Estimated by a model fitted to DFT

| Compound | Functional | Remark | Interfacial work of separation [J/m²] |
|---|---|---|---|
| hexagonal VP(10-10) covered by hexagonal Co(0001) | surrogate r²SCAN+rVV10 | - | 3.32 |
| cubic Cs(100) covered by cubic Pb(111) | surrogate r²SCAN+rVV10 | - | 0.66 |
| R-3 Ba2BiSbO6(11-20) on I4/m Ba2CaWO6(112) | surrogate r²SCAN+rVV10 | - | 2.27 |
| cubic Pt(110) covered by orthorhombic Pt3Ge2(100) | surrogate r²SCAN+rVV10 | - | 3.55 |
| R-3c AlF3(0001) on P63/mmc Na3P(0001) | surrogate r²SCAN+rVV10 | - | 1.64 |
| cubic ThGe(100) covered by cubic ZrRh3(100) | surrogate r²SCAN+rVV10 | - | 3.87 |
| cubic Cu(100) covered by trigonal Ni2In3(01-11) | surrogate r²SCAN+rVV10 | - | 2.29 |
| cubic NiSi2(110) covered by trigonal Ta2C(0001) | surrogate r²SCAN+rVV10 | - | 4.32 |
| cubic Li2S(111) covered by hexagonal MoC(10-10) | surrogate r²SCAN+rVV10 | this method failed a lab check: work of separation | 0.65 |
| orthorhombic RuGa2(001) covered by trigonal SrZn2P2(0001) | surrogate r²SCAN+rVV10 | - | 1.61 |
| orthorhombic Cs2Se3(110) covered by cubic Cu(110) | surrogate r²SCAN+rVV10 | this method failed a lab check: work of separation | 1.06 |
| cubic YPd3(100) covered by cubic Au(111) | surrogate r²SCAN+rVV10 | - | 3.01 |
| hexagonal Mg(0001) covered by trigonal Co2AlSi2(0001) | surrogate r²SCAN+rVV10 | - | 2.01 |
| Pnma SrNbO3(100) on P42/mnm SnO2(100) | surrogate r²SCAN+rVV10 | this method failed a lab check: work of separation | 3.19 |
| hexagonal CrSb(10-10) covered by trigonal NiTe2(0001) | surrogate r²SCAN+rVV10 | - | 0.68 |
| orthorhombic SrHfO3(001) covered by cubic HoAuSn(110) | surrogate r²SCAN+rVV10 | - | 1.69 |